Estimates for ideal, clean interfaces

estimated r²SCAN+rVV10 predicts that orthorhombic NiSi(001) grown on orthorhombic TiGe₂(111) has a work of separation of 2.2 J/m².

estimated r²SCAN+rVV10 gives tetragonal CoPt(001) grown on trigonal PtSe₂(0001) a work of separation of 1.92 J/m².

estimated r²SCAN+rVV10 predicts that Fd-3m MgAl2O4(111) on Fd-3m Mg2GeO4(111) has a work of separation of 4.59 J/m².

estimated r²SCAN+rVV10 gives orthorhombic Pb₂OClF(010) grown on tetragonal BiOBr(001) a work of separation of 0.25 J/m².